Estimated by a model fitted to DFT

Q: What does ML-predicted r2SCAN+rVV10 give for orthorhombic BiInO3(100) deposited on cubic MgAl2O4(110)?
A: The work of separation is 2.59 J/m².

Task: estimate the ML-predicted r2SCAN+rVV10 result for TiSi2(111) [Fddd] deposited on tetragonal Ti5Te4(110).
Answer: work of separation 0.92 J/m²

Task: estimate the ML-predicted r2SCAN+rVV10 result for cubic HfC(100) deposited on δ-Ni2Si(001).
Answer: work of separation 2.87 J/m²

Task: estimate the ML-predicted r2SCAN+rVV10 result for Pm-3n W(100) on Pm-3m RbHgF3(100) (remark: this method failed a lab check: work of separation).
Answer: work of separation 3.61 J/m²

Task: estimate the ML-predicted r2SCAN+rVV10 result for Fm-3m YSe(100) on P21/c Pd7Se2(001).
Answer: work of separation 2.39 J/m²

Task: estimate the ML-predicted r2SCAN+rVV10 result for cubic PdCu3(111) deposited on cubic PbTe(111) (remark: this method failed a lab check: work of separation).
Answer: work of separation 1.3 J/m²

Q: What does ML-predicted r2SCAN+rVV10 give for tetragonal Zr2Si(001) deposited on cubic YNiBi(100) (remark: this method failed a lab check: work of separation)?
A: The work of separation is 2.68 J/m².

Q: What does ML-predicted r2SCAN+rVV10 give for β-Mo2N(100) deposited on rhombohedral CdCl2(0001) (remark: this method failed a lab check: work of separation)?
A: The work of separation is 0.43 J/m².

Q: What does ML-predicted r2SCAN+rVV10 give for P-6m2 MoP(10-11) on Fddd TiSi2(010)?
A: The work of separation is 3.44 J/m².

Q: What does ML-predicted r2SCAN+rVV10 give for R-3c Ti2O3(01-12) on Fm-3m MgS(100) (remark: this method failed a lab check: work of separation)?
A: The work of separation is 1.79 J/m².

Q: What does ML-predicted r2SCAN+rVV10 give for cubic SrMg(110) deposited on orthorhombic Ca2SnO4(010) (remark: this method failed a lab check: work of separation)?
A: The work of separation is 2.67 J/m².

Task: estimate the ML-predicted r2SCAN+rVV10 result for fcc Ni(100) deposited on bcc Ta(100).
Answer: work of separation 4.61 J/m²

Q: What does ML-predicted r2SCAN+rVV10 give for bcc W(100) deposited on rhombohedral BaNiF6(10-10) (remark: this method failed a lab check: work of separation)?
A: The work of separation is 3.17 J/m².

Task: estimate the ML-predicted r2SCAN+rVV10 result for CaCu5-type ThIr5(10-10) deposited on tetragonal HfO2(100) (remark: this method failed a lab check: work of separation).
Answer: work of separation 2.32 J/m²

Task: estimate the ML-predicted r2SCAN+rVV10 result for R-3m PtTe(0001) on I-42d CuAlSe2(101) (remark: this method failed a lab check: work of separation).
Answer: work of separation 0.41 J/m²

Task: estimate the ML-predicted r2SCAN+rVV10 result for rhombohedral BaSiF6(11-20) deposited on cubic CaO(100).
Answer: work of separation 0.51 J/m²